The (110) surface plane of HfTiTc (Imma) was studied in ML-r2SCAN, where its specific surface energy equals 2.50 J/m².

The (101) surface of Zr5Rh5Co2Au8 (P2/c) was studied in ML-r2SCAN, where its specific surface energy equals 1.73 J/m².

The (303̄1) surface plane of Cu₃Al (P6₃/mmc) was studied in ML-r2SCAN, where its specific surface energy equals 1.60 J/m².

Within ML-r²SCAN+rVV10, the (010) surface plane of Cu₁₂As₃PO₁₆ (Cm) is found to have a specific surface energy of 0.65 J/m².

The (100) surface of MgZn2N2 (Pmm2) was studied in ML-r2SCAN, where its specific surface energy equals 1.20 J/m².

Within ML-r²SCAN+rVV10, the (001) surface plane of Ba₁₂Pd₅Cu (C2/m) is found to have a specific surface energy of 0.29 J/m².

Within ML-r2SCAN, the (110) surface plane of CrRh₆Ir (P4/mmm) is found to have a specific surface energy of 2.62 J/m².

The (112) surface plane of MgZrRh₂ (P4/mmm) was studied in ML-r2SCAN, where its specific surface energy equals 1.88 J/m².